Values estimated by a neural network

When amorphous C37Nb63 at 2.563 g/cm³ is calculated with ML-r²SCAN+rVV10 (remark: a learned potential made the glass), the tensile modulus is 243 GPa.